Estimated by a model fitted to DFT

Tl (0001) deposited on HfSi₂ (101) (C49 type) / ML-estimated r²SCAN+rVV10 (remark: this method has passed no lab check, and failed one on pairs that react) / work of separation W_sep 1.31 J/m²
Rh₂P (111) on a Ti₃O (0001) substrate / ML-estimated r²SCAN+rVV10 / work of separation W_sep 4.47 J/m²
V₅Si₃ (100) on a MnF₂ (110) substrate / ML-estimated r²SCAN+rVV10 (remark: this method failed a lab check: work of separation) / work of separation W_sep 1.96 J/m²
NbSi₂ (0001) on a PrMg₂ (111) substrate / ML-estimated r²SCAN+rVV10 / work of separation W_sep 2.59 J/m²